# ML estimates for possibly hypothetical materials (not first-principles results)

orthorhombic AgTl3IBr3 [Cmcm, #63] was studied in ML-r2SCAN+rVV10 (remark: without LO-TO splitting), where its highest optical phonon frequency at Γ equals 140 cm^-1.

amorphous Hf26.1Y8.7O65.2 was studied in ML-r2SCAN with HSE06's shift (remark: a learned potential made the glass; this method failed a lab check), where its estimated Tauc optical gap equals 5.5 eV.